Cr4VTe8 (P-3m1), (01-11) surface; ML-r²SCAN+rVV10; surface energy per unit area: 0.59 J/m²
NbThBe2 (C2/c), (221) surface; ML-r2SCAN; surface energy per unit area: 1.61 J/m²